Estimated by a model fitted to DFT

[ML-estimated r2SCAN+rVV10] Ga2O3(100) (C2/m)/Li2S(110) (Fm-3m): work of separation = 0.79 J/m²